Machine-learning estimates, not calculations

1. wurtzite AlN (space group P63mc), C on Al's site next to Mn on Al's site: ML-estimated hybrid DFT (HSE06) (remark: shallow levels aren't counted) transition level above valence band (+3/+2) 0.4 eV
2. diamond (C), Te-vacancy complex: ML-predicted hybrid DFT (HSE06) (remark: shallow levels aren't counted) transition level above valence band (-1/-2) 4.71 eV
3. monoclinic HfO2 (space group P21/c), interstitial vanadium (V, which isn't a vacancy) next to interstitial vanadium (V, which isn't a vacancy): estimated hybrid DFT (HSE06) (remark: shallow levels aren't counted) transition level above valence band (+2/+1) 3.71 eV
4. 4H-SiC (space group P6_3mc), pair made of Cl in an interstitial position and N in an interstitial position: ML-hybrid DFT (HSE06) (remark: shallow levels aren't counted) transition level above valence band (+2/+1) 0.76 eV